Formula; Space group; Theory; Remark; Result
Sb(0001) on brookite-type TiO2(001); -; ML-r²SCAN+rVV10; this method failed a lab check; interfacial work of adhesion (bounded above by 2γ of the metal) 0.330 J m⁻²
Mg3Sr2Sn2N6; C2/c; ML-r²SCAN; -; energy separation to the next conduction band 1.56 eV
Ru(0001) on AlF3(10−10); -; ML-r²SCAN+rVV10; -; interfacial distance 2.44 Å
tetragonal ordered Ti2.5Hf0.5Ni2; #123; ML-r²SCAN; -; interband ε2 at 0.5 eV 94